ML-r²SCAN predicts that Zr₄AlC₂Bi (P-6m2, no. 187) has a formation energy from the elements of -0.75 eV per atom.